Estimates for ideal, clean interfaces

Within estimated r2SCAN+rVV10, a Fm-3m Cu(110)/P4/mmm NbIr(101) stack is found to have a work of separation per unit area of 3.64 J/m². Within estimated r2SCAN+rVV10, a Fm-3m Pd(110)/Pnma Bi2S3(100) stack (remark: this method failed a lab check: work of separation) is found to have a work of separation per unit area of 1.96 J/m². Within estimated r2SCAN+rVV10, a P4/mmm NbIr(110)/P6/mmm BaAg5(10-10) stack is found to have a work of separation per unit area of 2.53 J/m². a P21/c NdPO4(010)/P63/mmc GaSe(0001) stack was studied in estimated r2SCAN+rVV10, where its work of separation per unit area equals 0.23 J/m². CaWO4(112) with an Ag(111) overlayer was studied in estimated r2SCAN+rVV10 (remark: this method failed a lab check: a work of adhesion's change between two substrates), where its interface separation energy equals 0.58 J/m². Cmcm Hf3AlN(010) on P63/mmc BN(0001) was studied in estimated r2SCAN+rVV10 (remark: this method failed a lab check: work of separation), where its work of separation per unit area equals 0.39 J/m². an Im-3m W(111)/Fddd Ag2SO4(001) stack was studied in estimated r2SCAN+rVV10 (remark: this method failed a lab check: work of separation), where its work of separation per unit area equals 2.36 J/m². Within estimated r2SCAN+rVV10, Cmcm ZrSi(010) on P63/mmc Ti(0001) is found to have a work of separation per unit area of 4.34 J/m².